These notes report only estimates from a machine-learned model of what the named methods would give, not calculations or measurements. Some random noise has been added.

ML-predicted HSE predicts the association energy (positive if bound) for neutral defects for the complex formed by a Pd substitutional on Hf and a Mn interstitial (Pd_Hf–Mn_i) in monoclinic HfO2 (P2_1/c) to be about 6.0 eV.
The E_bind (neutral pair from neutral constituents, positive if bound) that ML-predicted HSE assigns to the (Sb_{O}–C_{O}) defect complex in cubic Y2O3 is about 1.6 eV.
Within ML-predicted HSE, the binding energy (positive if they attract) (between neutral defects) for the H interstitial adjacent to a substitutional Se impurity in Ge (germanium) comes to 1.8 eV.
For the binding energy E_b (positive = bound) for neutral pair from neutral constituents for Cu-site Re next to a Ta interstitial in cuprite (cuprous oxide), the ML-predicted HSE value is 1.7 eV.
Evaluating the interstitial-to-cluster binding energy for Ag at an interstitial site bound to a single ZnV defect in diamond-cubic Ge (Fd-3m) (remark: all defects neutral) with ML-predicted HSE gives 3.6 eV.
Next is the defect in diamond cubic silicon (Fd3̄m) made by adding interstitial H to a vacancy whose nearest neighbours include two Be (remark: all defects neutral), where ML-predicted HSE puts the binding energy of the added interstitial at 2.5 eV.
We report the ML-predicted HSE Eb (energy cost of separating the pair) for neutral pair from neutral constituents for a complex of Zn substituting for W and a W monovacancy in tungstenite (WS2) (P63/mmc) as 0.5 eV.
Using ML-predicted r²SCAN, we find that the segregation energy (final minus initial energy as the dopant leaves the semiconductor interior for the best interface site) for Li at an interstitial site located at the SiGe(001)/a-Ca₀.₈Ge₀.₂O₁.₂ boundary (remark: an idealized interface; a learned potential made the glass) is -1.2 eV.
